Formula, Functional, Remark, Young's modulus [GPa]
amorphous (Ta2O5)0.681(SiO2)0.319, ML-r2SCAN+rVV10, a learned potential made the glass, 85
amorphous Si5As24Se71 (at.%), ML-r2SCAN+rVV10, a learned potential made the glass, 13.3
amorphous Mg0.37Zr0.35Si0.28O0.652N0.652, ML-r2SCAN+rVV10, a learned potential made the glass, 143
amorphous Si0.72B0.15Zn0.13O0.718N0.718, ML-r2SCAN+rVV10, a learned potential made the glass, 133
amorphous (HfO2)0.508(TiO2)0.456(Al2O3)0.036, ML-r2SCAN+rVV10, a learned potential made the glass, 138
amorphous Si17Zr56Te27, ML-r2SCAN+rVV10, a learned potential made the glass, 84
amorphous (Al2O3)0.415(TiO2)0.519(K2O)0.067, ML-r2SCAN+rVV10, a learned potential made the glass, 119
amorphous Ta0.61Y0.39O0.99N0.747, ML-r2SCAN+rVV10, a learned potential made the glass, 124
amorphous Nb69Al31 oxide, ML-r2SCAN+rVV10, a learned potential made the glass, 80
amorphous La39Al31Si17Ca13 oxynitride with 17% N, ML-r2SCAN+rVV10, a learned potential made the glass, 91
amorphous In55W24Zn16Sn5 oxide, ML-r2SCAN+rVV10, a learned potential made the glass, 87
amorphous B89Zr11 oxynitride with 67% N, ML-r2SCAN+rVV10, a learned potential made the glass, 120
amorphous (In2O3)0.527(MgO)0.275(SnO2)0.198, ML-r2SCAN+rVV10, a learned potential made the glass, 114
amorphous Ni85Ti5N10 (at.%), ML-r2SCAN, a learned potential made the glass; the modulus is about 15% above a fully relaxed glass's, 125
amorphous (Al2O3)0.305(HfO2)0.298(SrO)0.284(La2O3)0.113, ML-r2SCAN+rVV10, a learned potential made the glass, 97
amorphous Hf53Co26Ti21 oxide, ML-r2SCAN+rVV10, a learned potential made the glass, 134